Estimated by a model fitted to DFT

| Formula | Space group | Case | Functional | Remark | Transition level ε(1+/1-) measured from the VBM [eV] |
|---|---|---|---|---|---|
| o-HfO2 | #29 | Ca–F complex (CaHf–FO) | ML-HSE06 hybrid DFT | shallow levels aren't counted | 0.99 |